README: all listed values are machine-learned estimates of what the stated method would give and should not be cited as calculations or measurements. Some random noise has been added.

[ML-estimated r2SCAN+rVV10] The relaxed work of separation (impurity left on the energetically preferred surface) for an interface holding B at a coverage of 1/2 ML between V(110) and orthorhombic perovskite-type LaInO3(100) (remark: this method failed a lab check: a work of adhesion's change between two substrates) is 2.5 J/m².
The ML-estimated r2SCAN+rVV10 result for the relaxed separation energy per unit area of a film of Cu(111) on fluorite-type SrF2(110) with 0.17 ML of Cr at the interface (remark: this method failed a lab check: a work of adhesion's change between two substrates) is 1.1 J/m².
Applied to an overlayer of Rh(001) on delafossite-type PdCoO2(01-12) with an amount of S equivalent to 0.75 ML at the buried interface (remark: not checked against measurements), ML-estimated r2SCAN gives the work of adhesion (energy per area to part the interface into relaxed surfaces, leaving the impurity where the energy is lower) as 0.5 J/m².
Our ML-estimated r2SCAN+rVV10 estimate of the film-substrate work of separation (including relaxation, with the impurity remaining on the surface where it is more stable) for NiGe(111) (MnP structure) coated with Ag(111), with 2.5 atoms/nm² of S at the boundary (remark: this method has passed no lab check, and failed one on pairs that react) is 1.5 J/m².
The separation energy per unit area (after relaxation, impurity kept on the side that minimizes the energy) obtained with ML-estimated r2SCAN+rVV10 for the Nb(110)/YF3(010) (β-YF3 structure) boundary decorated with 6.0 N atoms per square nanometre (remark: this method failed a lab check: a work of adhesion's change between two substrates) is 0.7 J/m2.
[ML-estimated r2SCAN] The interfacial work of separation for the Nb(110)/NaCl(110) (rock salt structure) stack with 0.35 ML of Zr between the layers (remark: not checked against measurements) is 0.5 J/m².
For the Pt(111)/B-ended ReB2(0001) (rhenium diboride structure) boundary decorated with Ti at 13.8 atoms per nm² (remark: not checked against measurements), the relaxed separation work at the ML-estimated r2SCAN level of theory is 6.18 J/m2.
ML-estimated r2SCAN | the interface between Sn(100) and MoSi-ended A15-type Mo3Si(001) containing 9.5e14 atoms/cm² of H (remark: not checked against measurements) | work of adhesion (energy per area to part the interface into relaxed surfaces, leaving the impurity where the energy is lower) | about 0.5 J/m2
